{"formula": "amorphous SiO2/HfO2 with an oxide layer of 50% Ba and 50% Sn, at 3.6×10¹⁴ cations/cm²", "xc": "ML-r2SCAN", "remark": "a learned potential made the glass; this method failed a lab check; the HfO2 is largely crystalline", "Vt shift [V]": -0.80}
{"formula": "Ba4CaO5", "sg": "No. 87", "case": "oxygen vacancy", "xc": "ML-r2SCAN with HSE06 band edges", "remark": "further charges may be stable", "charge-state transition level (0/+1) referenced to the VBM [eV]": 3.5}
{"formula": "amorphous Ga47Si30W23 oxide", "xc": "ML-r2SCAN+rVV10", "remark": "a learned potential made the glass", "ΔE_form [eV atom⁻¹]": -2.3}
{"formula": "hexagonal MoN(10-10)/trigonal HfS2(0001) junction", "xc": "ML-r2SCAN+rVV10", "remark": "this method failed a lab check", "interfacial work of separation [J m⁻²]": 0.9}
{"formula": "orthorhombic BiInO3(110)/cubic TlCl(110) heterojunction", "xc": "ML-r2SCAN+rVV10 with HSE06 band edges", "valence-band offset (BiInO3 minus TlCl) [eV]": -0.5}
{"formula": "P63/m Ca5P3O12F(11-20) on F-43m BP(110)", "xc": "ML-r2SCAN+rVV10 with HSE06 band edges", "valence-band offset (Ca5P3O12F minus BP) [eV]": -2.7}
{"formula": "amorphous Ge22Si4Te46Se28", "xc": "ML-r2SCAN", "remark": "a learned potential made the glass", "DC dielectric constant": 16}
{"formula": "KLuAu2Sb2", "sg": "No. 164", "xc": "ML-r2SCAN", "formation energy from the elements [eV atom⁻¹]": -0.7}